Estimates from a network trained on simulations for materials that may not exist:

1. Zn₂Si₂As₃P (C2, no. 5), C_Si, at the chemical potential limit most favorable to the defect: ML-r2SCAN with HSE06 band edges (remark: further charges may be stable) formation energy with the Fermi level at midgap 2.14 eV
2. Li3AcAs5O16 (P1), As on Ac's site, in the growth that favours it most: ML-r2SCAN with HSE06 band edges (remark: further charges may be stable) formation energy with the Fermi level at midgap 2.03 eV
3. silver cadmium tin telluride (Ag₂CdSnTe₄) (I4̄2m, no. 121), Hᵢ: an ML model of the study of a defect (r2SCAN, against HSE06's band edges) (remark: further charges may be stable) formation energy of the defect with the Fermi level at mid-gap, under growth conditions that favour it 1.45 eV
4. silver gallium aluminum selenide (Ag₂GaAlSe₄) (I4̄, no. 82), Fe_Ga, at the chemical potential limit most favorable to the defect: ML-r2SCAN+rVV10 with HSE06 band edges (remark: further charges may be stable) formation energy with the Fermi level at midgap 0.23 eV
5. Cd3ZnTe4 (I-42m), In on Cd's site: an ML model of the study of a defect (r2SCAN+rVV10, against HSE06's band edges) (remark: further charges may be stable) formation energy of the defect with the Fermi level at mid-gap, under growth conditions that favour it 0.04 eV
6. TlPb2LaSnSe4S (P63mc), P on S's site: an ML model of the study of a defect (r2SCAN, against HSE06's band edges) (remark: further charges may be stable) formation energy of the defect with the Fermi level at mid-gap, under growth conditions that favour it 0.45 eV
7. Rb₂Bi(ClO₄)₅ (P1̄, no. 2), Ba_Rb, at the chemical potential limit most favorable to the defect: ML-r2SCAN with HSE06 band edges (remark: further charges may be stable) formation energy with the Fermi level at midgap 0.76 eV
8. magnesium copper phosphide (MgCuP) (Pnma, no. 62), Sn_Cu, at the chemical potential limit most favorable to the defect: ML-r2SCAN with HSE06 band edges (remark: further charges may be stable) formation energy with the Fermi level at midgap 2.47 eV
9. InAl3Sb4 (P-43m), O on Sb's site, in the growth that favours it most: ML-r2SCAN+rVV10 with HSE06 band edges (remark: further charges may be stable) formation energy with the Fermi level at midgap 3.10 eV
10. PbAl₂O(BO₃)₂ (R32, no. 155), Bᵢ, at the chemical potential limit most favorable to the defect: ML-r2SCAN with HSE06 band edges (remark: further charges may be stable) formation energy with the Fermi level at midgap 4.06 eV
11. ZnAl₂As₂Te (Pca2₁, no. 29), V_Te, at the chemical potential limit most favorable to the defect: ML-r2SCAN with HSE06 band edges (remark: further charges may be stable) formation energy with the Fermi level at midgap 2.43 eV
12. Sr₂Si₃O₈ (P2₁/c, no. 14), Sr_Si, at the chemical potential limit most favorable to the defect: ML-r2SCAN with HSE06 band edges (remark: further charges may be stable) formation energy with the Fermi level at midgap 3.76 eV
13. SrGa₂GeO₆ (C2/c, no. 15), N_O, at the chemical potential limit most favorable to the defect: ML-r2SCAN with HSE06 band edges (remark: further charges may be stable) formation energy with the Fermi level at midgap 2.70 eV
14. KPd2S3 (R-3m), interstitial H: an ML model of the study of a defect (r2SCAN+rVV10, against HSE06's band edges) (remark: further charges may be stable) formation energy of the defect with the Fermi level at mid-gap, under growth conditions that favour it 1.19 eV
15. zinc aluminum chromium selenide (Zn₂AlCr₃Se₈) (R3̄m, no. 166), N_Se, at the chemical potential limit most favorable to the defect: ML-r2SCAN with HSE06 band edges (remark: further charges may be stable) formation energy with the Fermi level at midgap 2.33 eV
16. CeS2 (R-3m), interstitial S, in the growth that favours it most: ML-r2SCAN+rVV10 with HSE06 band edges (remark: further charges may be stable) formation energy with the Fermi level at midgap 1.12 eV